Approximate values from a learned model (not simulated directly).

[ML-r²SCAN] rhombohedral Rh6Ru5Pd2Zn8Ta3 in R3m: absorption cross section per unit volume of a small sphere in water from 400 to 700 nm = 10.1 μm²/μm³
[ML-r²SCAN] La2Rh5Si2 in P4/mmm: absorption cross section per unit volume of a small sphere in water from 400 to 700 nm = 14.6 μm²/μm³
[ML-r²SCAN] tetragonal In3Cu2PtGa3 in I4mm: absorption cross section per unit volume of a small sphere in water from 400 to 700 nm = 9.9 μm²/μm³
[ML-r²SCAN] monoclinic GaIn3Ca in C2/m: absorption cross section per unit volume of a small sphere in water from 400 to 700 nm = 9.5 μm²/μm³
[ML-r²SCAN] trigonal Pt2Al2La3Si4 in P-3m1: absorption cross section per unit volume of a small sphere in water from 400 to 700 nm = 14.4 μm²/μm³
[ML-r²SCAN] tetragonal Ga5AgCo4 in P4/mmm: absorption cross section per unit volume of a small sphere in water from 400 to 700 nm = 17.2 μm²/μm³
[ML-r²SCAN] RhIrP4 in P2/m: absorption cross section per unit volume of a small sphere in water from 400 to 700 nm = 5.52 μm²/μm³
[ML-r²SCAN] monoclinic AuRu2CuLa8 in P2/c: absorption cross section per unit volume of a small sphere in water from 400 to 700 nm = 18.3 μm²/μm³
[ML-r²SCAN] orthorhombic Pt3TcV2 in Pmm2: absorption cross section per unit volume of a small sphere in water from 400 to 700 nm = 7.70 μm²/μm³
[ML-r²SCAN] orthorhombic Ir2Co9Sc2La5 in Cmcm: absorption cross section per unit volume of a small sphere in water from 400 to 700 nm = 12.6 μm²/μm³
[ML-r²SCAN] Mg3Ni4Al7 in P-1: absorption cross section per unit volume of a small sphere in water from 400 to 700 nm = 13.7 μm²/μm³
[ML-r²SCAN] orthorhombic Si7Ag2Co2 in Imm2: absorption cross section per unit volume of a small sphere in water from 400 to 700 nm = 10.0 μm²/μm³
[ML-r²SCAN] Ti2Mn2CuMo2Au in P4/mmm: absorption cross section per unit volume of a small sphere in water from 400 to 700 nm = 11.3 μm²/μm³
[ML-r²SCAN] monoclinic Ga3Pt2Y2 in C2/m: absorption cross section per unit volume of a small sphere in water from 400 to 700 nm = 19.4 μm²/μm³
[ML-r²SCAN] cubic AlTaRh2 in Fm-3m: absorption cross section per unit volume of a small sphere in water from 400 to 700 nm = 8.96 μm²/μm³
[ML-r²SCAN] hexagonal GaAuCu6 in P-6m2: absorption cross section per unit volume of a small sphere in water from 400 to 700 nm = 21.3 μm²/μm³
[ML-r²SCAN+rVV10] MgInSi6Bi5 in Pca21: absorption cross section per unit volume of a small sphere in water from 400 to 700 nm = 9.4 μm²/μm³
[ML-r²SCAN] orthorhombic In8Sn in Pmmm: absorption cross section per unit volume of a small sphere in water from 400 to 700 nm = 3.52 μm²/μm³
[ML-r²SCAN] cubic La2CuSe4 in Fd-3m: absorption cross section per unit volume of a small sphere in water from 400 to 700 nm = 6.19 μm²/μm³
[ML-r²SCAN] monoclinic Au3AgBa4 in Pm: absorption cross section per unit volume of a small sphere in water from 400 to 700 nm = 34.9 μm²/μm³
[ML-r²SCAN] rhombohedral Hg2Pd2Mg2Y in R-3m: absorption cross section per unit volume of a small sphere in water from 400 to 700 nm = 26.1 μm²/μm³
[ML-r²SCAN] SrAl4 in I4/mmm: absorption cross section per unit volume of a small sphere in water from 400 to 700 nm = 8.85 μm²/μm³
[ML-r²SCAN] hexagonal AlNbTi2B8 in P6/mmm: absorption cross section per unit volume of a small sphere in water from 400 to 700 nm = 13.6 μm²/μm³
[ML-r²SCAN] monoclinic Sr2GeSi2 in C2/m: absorption cross section per unit volume of a small sphere in water from 400 to 700 nm = 13.7 μm²/μm³